These calculated values have been blurred a little, so none is exact

Crystal	Symmetry	Case	Theory	Result
wurtzite ZnO	-	-2 state of Cd_Zn–V_Zn pair	approximate HSE06	long-range migration barrier (in all three dimensions) 1.13 eV
2H-WS2	P63/mmc	C_S-C_S pair	approximate HSE06	transition level below conduction band (-1/-2) 0.3 eV
zinc-blende GaAs	-	nearest-neighbor pair of Si replacing a Ga atom and an O atom occupying an As site	approximate HSE06	energy of the +2/0 transition above the valence band top 0.5 eV
diamond cubic Si	Fd-3m	Se_Si-Sn_Si complex	approximate HSE06	binding energy of the 0 complex -0.08 eV